Q: What does ML-r²SCAN+U+rVV10 give for Mo$_{2}$NiO$_{7}$ in Pc?
A: The valence-band hole effective mass is 5 m₀.

Q: What does ML-r²SCAN+rVV10 give for HfPbTl$_{2}$S$_{4}$ in C2/c?
A: The E$_{f}$ is -1.1 eV atom⁻¹.

Q: What does ML-r²SCAN with HSE06 band edges give for Nb$_{Hf}$ in ordered Hf$_{0.75}$Zr$_{0.25}$O$_{2}$ in I-42m (remark: further charges may be stable)?
A: The transition level ε(+/0) measured from the VBM is 4.0 eV.

Q: What does ML-r²SCAN give for Fe$_{13}$Ge$_{3}$ in Pm-3m?
A: The average linear thermal expansivity at room temperature is 14 ppm/°C.

Task: estimate the ML-r²SCAN+rVV10 result for LiPuO$_{2}$(AsO$_{4}$)·4H$_{2}$O in P4/n (remark: without LO-TO splitting).
Answer: highest optical phonon frequency at Γ 3611 cm^-1

Task: estimate the ML-r²SCAN result for a (211) slab of Ir$_{6}$Pa$_{2}$B in Fm-3m.
Answer: γ$_{surf}$ 2.2 J/m^2

Q: What does ML-r²SCAN give for crystalline V3Al on amorphous Al2O3 with 4.5 O/nm² between them (remark: a learned potential made the glass; this method failed a lab check)?
A: The effective work function of the metal on the dielectric is 4.0 eV.

Q: What does ML-r²SCAN give for Bi$_{2}$Ni$_{2}$ThTe$_{2}$ in P-42$_{1}$m?
A: The plasma frequency is 3.3 eV.